Compound, Symmetry, Functional, Result
CsHSe2O6F2, I-4, ML-hybrid DFT (HSE06), electronic permittivity 2.25
SrLiLaRh2F13, #5, ML-DFT (r2SCAN), electronic permittivity 3.05
CaSO4, Cmcm, ML-DFT (r2SCAN), electronic permittivity 2.53
Tl6NbVS8, #111, ML-DFT (r2SCAN), electronic permittivity 6.76
Ho3AlO6, Cmc21, "ML-HSE06, on the structure from r2SCAN", electronic permittivity 3.54
ZnAl2Se4, #36, ML-r2SCAN and r2SCAN+rVV10, electronic permittivity 5.75
La4Cu2SiGeO12, #115, ML-r2SCAN and HSE06, electronic permittivity 3.92
clinokurchatovite CaMgB2O5, -, ML-hybrid DFT (HSE06), electronic permittivity 2.75
C11H15LaO10, #2, ML-DFT (r2SCAN), electronic permittivity by r2SCAN 2.66
InGa(BO3)2, R-3, ML-DFT (r2SCAN), electronic permittivity by r2SCAN 3.43
K2Ti3O8, #100, ML-r2SCAN+U and HSE06, electronic permittivity 3.16
RaNi(SO4)2, #12, ML-hybrid DFT (HSE06), electronic permittivity 2.63
Mg3Cu2SiAs4, #82, ML-hybrid DFT (HSE06), electronic permittivity 10.5
Ca2SiO4, #62, ML-hybrid DFT (HSE06), electronic permittivity 2.72
CaSeO4, #13, ML-DFT (r2SCAN), electronic permittivity by r2SCAN 3.48
Hg3(PO4)Cl, P213, ML-DFT (r2SCAN), electronic permittivity 4.59